Surrogate-model predictions

Q: What does ML-estimated r²SCAN+rVV10 give for Pnma TiB(101) on Fm-3m TiC(100)?
A: The work of interfacial separation is 3.58 J/m^2.